Crystal; Symmetry; Functional; Cohesive energy with spin-orbit coupling [eV/atom]
Ta2MoV; No. 40; ML-DFT-r2SCAN; 6.40
YbPtP; No. 187; ML-DFT-r2SCAN; 4.98
Sn4Au2Sb; No. 14; ML-DFT-r2SCAN; 3.16
Bi8Mo3WSe4; F222; ML-DFT-r2SCAN; 3.15
HgSIO6; C2; ML-DFT-r2SCAN; 3.12
Ag2Tl2MnO6; C2/m; ML-DFT-r2SCAN; 3.55
BiTaMg3; No. 63; ML-DFT-r2SCAN; 2.84
Bi3Pd4W; No. 10; ML-DFT-r2SCAN; 3.66
Ca2Pd3PtSi4; No. 115; ML-DFT-r2SCAN; 4.84
Sr7Al4Se13; No. 12; ML-r2SCAN+rVV10; 4.40
Mg3SbIn3Al2; P-62m; ML-DFT-r2SCAN; 2.43
Hf2GaN; Cmcm; ML-DFT-r2SCAN; 6.12